Rough figures, taken from calculations and perturbed at random

Within approximate HSE, a nearest-neighbor Mg_Hf–Y_Hf pair in ferroelectric orthorhombic hafnia is found to have a transition level above valence band (0/-1) of 0.7 eV.